Neural-network predictions for known or invented materials (not calculations):

tantalum barium oxide glass (Ba/(Ta+Ba) = 0.12) by ML-r²SCAN with HSE06's shift (remark: a learned potential made the glass; this method failed a lab check) -> estimated Tauc gap 4.7 eV
amorphous Si55Fe45 oxynitride with 47% N by ML-r²SCAN with HSE06's shift (remark: a learned potential made the glass; this method failed a lab check) -> estimated Tauc gap 3.7 eV
HfZrTaAlOx glass (Hf:Zr:Ta:Al = 57:25:10:8) by ML-r²SCAN with HSE06's shift (remark: a learned potential made the glass; this method failed a lab check) -> estimated Tauc gap 5.1 eV
Al-B-O-N glass (cation ratio Al:B = 65:35, N/(N+O) = 0.41) by ML-r²SCAN with HSE06's shift (remark: a learned potential made the glass; this method failed a lab check) -> estimated Tauc gap 5.0 eV
WLaOx glass (W:La = 68:32) by ML-r²SCAN with HSE06's shift (remark: a learned potential made the glass; this method failed a lab check) -> estimated Tauc gap 4.4 eV
amorphous Si83Ti14Co3 oxide by ML-r²SCAN with HSE06's shift (remark: a learned potential made the glass; this method failed a lab check) -> estimated Tauc gap 5.0 eV
HfAlLaSiOx glass (Hf:Al:La:Si = 41:35:13:11) by ML-r²SCAN with HSE06's shift (remark: a learned potential made the glass; this method failed a lab check) -> estimated Tauc gap 5.9 eV
GaMgYOx glass (Ga:Mg:Y = 59:24:17) by ML-r²SCAN with HSE06's shift (remark: a learned potential made the glass; this method failed a lab check) -> estimated Tauc gap 3.9 eV